All values below are estimates from a machine-learned model of what the named method would give, not calculations or measurements. Some random noise has been added.

Note on the Mo(110)/ZrC(110) stack with 3.2 atoms of Cl per square nanometre between the layers (remark: this method has passed no lab check, and failed one on pairs that react): work of separation (relaxed separated slabs minus the joined interface, per unit area, with the impurity on its preferred side) with surrogate r2SCAN+rVV10 is 2.6 J/m2.
In this work, the binding energy (drop in energy from two distant neutral defects to one neutral pair) for the O adatom and a single La atom replacing W in adjacent positions in the 1L-WS₂ lattice at the surrogate DFT-HSE06 level is 1.3 eV.
The surrogate DFT-r2SCAN number for the interfacial segregation energy of substitutional Zn in the interfacial region of Cr₃Si/Si(001) (remark: an idealized interface) is -2.14 eV.
With the surrogate r2SCAN+rVV10 functional, the relaxed separation work (lower of the values for leaving the impurity on the film or on the substrate) for the Al(111)/MoSi₂(001) interface after the addition of Cl at a coverage of 0.33 ML (remark: this method has passed no lab check, and failed one on pairs that react) works out to 0.4 J/m2.
